Estimates, from a fitted model

# ML-estimated Debye temperature [K]; ML-estimated bulk modulus B [GPa]; ML-estimated shear modulus G [GPa]; ML-estimated volume per atom [Å³ per atom]
trigonal Ca3Bi2 intermetallic [P-3m1, trigonal]: 190 37 19 33.0
potassium palladium sulfide K2PdS10: 211 17 9 24.6
Sb0.1ZrAs1.48Se0.39: 347 110 61 19.72
Sn(MoS4)2: 215 18 13 24.2
TaRh intermetallic: 312 240 90 15.37
CrFe0.05Cu0.95Se2: 211 66 29 18.99
iron indium antimonide Fe0.09In0.91Sb: 197 48 22 30.2
SrSn2: 210 37 21 32.0
SmSbS: 262 74 40 24.4
cubic EuSi2In [Fm-3m, cubic]: 251 57 34 22.6
Pd0.1Co0.9 intermetallic: 423 180 79 11.62
copper cadmium selenide Cu2CdSe2: 205 64 21 19.58
indium chromium sulfide InCr6S8: 324 71 33 17.29
strontium silver platinum silicide SrAg0.48Pt0.52Si: 253 73 31 23.8
terbium chromium boride Tb0.99Cr0.01B4: 760 180 140 10.14
tetragonal BaGe2Pd2 [P4/mmm, tetragonal]: 230 60 29 21.7
CaV2Au2 intermetallic: 227 110 37 18.73
calcium magnesium iridium oxide Ca2MgIrO6: 490 140 68 11.57
Se0.02K1.98AgP: 199 22 11 28.4
YSiAu0.99Rh0.01: 300 110 51 20.0
Mg0.7Zn0.15Li0.15Ga1.9Si0.1: 297 59 27 18.41
InGa2: 179 54 14 21.3
cesium silver selenide CsAgSe2: 128 16 7.5 32.4
VS1.08Se0.92: 259 48 23 18.55
DySi2Pd2: 328 140 56 16.73
La0.95Dy0.05PRuO: 358 120 58 17.22
praseodymium calcium nickel oxide PrCaNiO4: 433 140 64 12.26
europium lutetium silver selenide EuLuAgSe3: 197 52 26 24.9
Li2Hg2H2Br2Cl4O: 145 22 7.8 20.8
cubic yttrium cerium palladium sulfide Y0.87Ce0.13Pd3S4 [Pm-3n, cubic]: 275 110 31 18.33
NdSi3Os: 375 130 68 17.50
strontium zinc iron nitride SrZn1.6Fe0.4N2: 397 110 55 13.98